Estimates from a network trained on simulations for materials that may not exist (not first-principles results)

At the ML-DFT (r2SCAN) level, W6B4N13 (P-6) shows a formation energy of -0.69 eV/atom.

At the ML-DFT (r2SCAN) level, Fe6Si3IrC (Cm) shows a formation energy of -0.15 eV/atom.